{"formula": "BaDy2FeO5", "sg": "P2/c", "xc": "ML-r²SCAN+U", "CBM effective mass [m_e]": 1.4}